At the ML-r²SCAN level, Sr5In4 in C2/m shows a plasma frequency of 2.17 eV.
At the ML-r²SCAN level, the MgZrIr$_{2}$ (110) surface in #225 shows a work function of 4.35 eV.
According to ML-r²SCAN+rVV10, F-43m CdSe(110) on R-3m KYS2(10-14) (remark: this method failed a lab check) has a work of separation of 0.50 J/m².
At the ML-r²SCAN+U level, Rb$_{3}$Lu$_{2}$VCu$_{3}$O$_{11}$ in #63 shows a predicted band gap of 0.36 eV.
At the ML-r²SCAN level, the TiCu$_{2}$Si (311) surface in #225 shows a work function of 4.28 eV.
According to ML-r²SCAN+rVV10, glassy Ti$_{0.72}$Ta$_{0.22}$Pb$_{0.06}$O$_{2.05}$ (remark: a learned potential made the glass) has a formation energy of -3.16 eV/atom.
According to ML-r²SCAN+rVV10 with HSE06 band edges, P-6m2 MoP(10-10) on Fm-3m NaH(100) (remark: this method failed a lab check) has an electron barrier of 4.18 eV.
At the ML-r²SCAN level, the neutral vacancy (VRh) in rhodium metal (Rh) in #194 (Rh-rich) shows a defect formation energy of 1.55 eV.
At the ML-r²SCAN level, a neutral missing Ru atom (VRu) in CoRuZnGa in #119 (Ru-rich) shows a defect formation energy of 0.43 eV.
According to ML-r²SCAN with HSE06 band edges, K incorporated on the Ba sublattice (KBa) in BaAg$_{2}$O$_{2}$ in #141 (remark: further charges may be stable) has a transition level above valence band (0/-1) of 0.18 eV.
According to ML-r²SCAN with HSE06 band edges, Zr incorporated on the Mo sublattice (ZrMo) in Cs$_{5}$BiMo$_{4}$O$_{16}$ in #15 (in the growth that favours it most) (remark: further charges may be stable) has a formation energy with Fermi level in mid gap of 2.82 eV.
At the ML-r²SCAN with hybrid band edges level, a film of a-Be$_{0.7}$Al$_{0.3}$O$_{1.15}$ on GaN (remark: a learned potential made the glass; this method failed a lab check) shows an electron barrier of 2.93 eV.
According to ML-HSE06 with spin–orbit coupling, CdTe/Hg0.5Mg0.5Se0.125Te0.875 on CdTe(110) (remark: this method failed a lab check) has a hole barrier from the first layer into the second of 0.09 eV.
At the ML-r²SCAN level, the Sc$_{6}$SnAlSb (30$\bar{3}$1) surface in #174 shows a surface energy of 1.26 J/m².
According to an ML model of the study of adsorption in HSE06 (starting from r²SCAN's structures), the (100) surface of Ba2Al2Se2S3 in Ima2 has an adsorption energy of CO by HSE06 of -0.35 eV.
According to ML-r²SCAN, Ni2Zn7F18 in P-1 has a hole mass of 12.1 m_e.
According to ML-r²SCAN, LaCo$_{2}$Sn in #51 has a plasma frequency of 2.81 eV.
At the ML-HSE level, antisite Sc on the Y sublattice (ScY) in Y$_{2}$ScAlO$_{6}$ in #14 (remark: further charges may be stable) shows a transition level above valence band (0/-1) of 5.84 eV.
According to ML-r²SCAN+rVV10 with HSE06 band edges, a film of Bi(0001) on MgF$_{2}$(100) has an electron barrier of 2.29 eV.
At the ML-r²SCANh level, CdInGaO$_{4}$ in #160 (remark: without LO-TO splitting) shows a top optical phonon of 659 cm⁻¹.
According to ML-HSE06 with spin–orbit coupling, the Al$_{0.875}$Ga$_{0.125}$As$_{0.3125}$Sb$_{0.6875}$–InAs heterointerface on InAs(001) (remark: this method failed a lab check) has a hole barrier from the first layer into the second of 0.15 eV.
According to ML-GGA-PBEsol, a neutral missing Sr atom (VSr) in Sr$_{2}$Ag$_{2}$Sn$_{3}$ in #12 (Sr-rich) has a defect formation energy of 2.59 eV.
According to ML-r²SCAN+rVV10, glassy hafnium silicon oxynitride (Si/(Hf+Si) = 0.43, N/(N+O) = 0.07) (remark: a learned potential made the glass) has a formation energy of -3.21 eV/atom.
According to ML-HSE, Ra$_{2}$Zr$_{7}$CO$_{17}$ in #1 has a static permittivity of 18.9.